# Surrogate-model predictions

SiO₂-Ta₂O₅ glass (molar ratio 98:2) / ML-r2SCAN with HSE06's shift (remark: a learned potential made the glass; this method failed a lab check) / predicted Tauc optical gap 6.66 eV
amorphous Ge11Se55S34 / ML-r2SCAN with HSE06's shift (remark: a learned potential made the glass; this method failed a lab check) / predicted Tauc optical gap 1.83 eV
amorphous Zr51Ta41Au8 oxide / ML-r2SCAN with HSE06's shift (remark: a learned potential made the glass; this method failed a lab check) / predicted Tauc optical gap 4.52 eV
glassy As8Sb37Sn46Te9 / ML-r2SCAN with HSE06's shift (remark: a learned potential made the glass; this method failed a lab check) / predicted Tauc optical gap 0.27 eV